ML estimates for real and hypothetical materials (not simulated directly)

compound, symmetry, theory, static dielectric constant
Ba2SrWO6, Pmn2_1, ML-r²SCANh, 22.9
RbMnF3, Pm-3m, ML-r²SCAN+U and HSE06, 8.1
Sr21La2C9N18F30, P-4, ML-r²SCANh, 9.3
Pd2InF7, C222_1, ML-r²SCAN, 6.50
Cs2CdBr4, Pnma, ML-r²SCAN and r²SCAN+rVV10, 6.9
LiTeF5, Pnma, ML-r²SCAN and r²SCAN+rVV10, 6.39
Cu2BeSiS4, Pmn2_1, ML-r²SCAN and HSE06, 7.7
C15H12N4, P-1, ML-r²SCAN, 4.01